Compound	Space group	Theory	Bulk modulus K [GPa]
Ca2TiSi2O8	Pc	ML-r²SCAN+U	89
Sr3CaMg3V12Ni6O44	P-1	ML-r²SCAN+U	92
YBCO6.5 (Ba4Y2Cu6O13)	Pmmm	ML-r2SCAN meta-GGA	119
Ca2Cu3AuAl4	P-4m2	ML-r2SCAN meta-GGA	80
BaMg2Cd4	Pnma	ML-r2SCAN meta-GGA	39
Li2Co3Zn	P-3m1	ML-r²SCAN+rVV10	91
MnFe2Co2Si2Ir	P-1	ML-r2SCAN meta-GGA	215
K5MnRuNbO5Cl6	P-42_1m	ML-r²SCAN+U+rVV10	41
Si3S2O12	R-3	ML-r2SCAN meta-GGA	91
Cd6P5Se6Cl5	R-3m	ML-r²SCAN+rVV10	35
Li4MoO5	Cc	ML-r²SCAN+U	76
YScCuAg	Pmmn	ML-r2SCAN meta-GGA	80
Y12C5Te	C2/m	ML-r2SCAN meta-GGA	58
AuKCl4	I-4	ML-r²SCAN+rVV10	15
RbCo3O6	C2/m	ML-r2SCAN meta-GGA	76
CaSiSe3	Pbcn	ML-r2SCAN meta-GGA	33
K2SrS	R3m	ML-r2SCAN meta-GGA	10
Zn2CuHfO5	Cmc21	ML-r2SCAN meta-GGA	141
CuTi2InSe2	P3m1	ML-r2SCAN meta-GGA	83
TiSi7As8S8	P1	ML-r2SCAN meta-GGA	21
CaLaTa4N8	Amm2	ML-r2SCAN meta-GGA	224
RbKLi2O2	Pcca	ML-r2SCAN meta-GGA	39
TiHfB4	P6/mmm	ML-r2SCAN meta-GGA	260
Ba16PbPt7O24	Amm2	ML-r2SCAN meta-GGA	93